formula & symmetry & case & functional & remark & result \\
\hline
Pm-3m PdCu3(100) on R-3m Bi2GeTe4(0001) & - & - & ML-r2SCAN+rVV10 with HSE06 band edges & this method failed a lab check & n-type Schottky barrier -0.35 eV \\
interface of β-(In0.25Ga0.75)2O3 with β-Al1.5In0.25Ga0.25O3, pseudomorphic on β-Ga2O3(010) & - & - & an ML model of a dielectric-dependent hybrid+SOC & this method failed a lab check & conduction band offset of β-Al1.5In0.25Ga0.25O3 with respect to β-In0.5Ga1.5O3 1.48 eV \\
monoclinic C9H12O3S & P21 & - & ML-r2SCAN+rVV10 & - & effective mass (holes) 8.7 m0 \\
Y3CGe & Cmmm & (311) surface & ML-BEEF-vdW, on RPBE's structures & - & ΔE_ads of O* (DFT, BEEF-vdW) -3.42 eV \\
cubic magnesium oxide (MgO) & Fm-3m & (100)-oriented surface, from the bulk band edges & ML-hybrid DFT (HSE06) & - & IP 6.08 eV \\
AuAl2(111)–ML WSe2 interface & - & - & ML-r2SCAN+rVV10 & - & ideal work of separation (unrelaxed) 0.49 J m-2 \\
Cu2RuO6 & Pbcn & - & ML-DFT (r2SCAN) & - & estimated band-gap energy 0.00 eV \\
Zn2MnTa2O8 & C2/c & (100) surface & ML-r2SCAN+U & - & IP 4.87 eV \\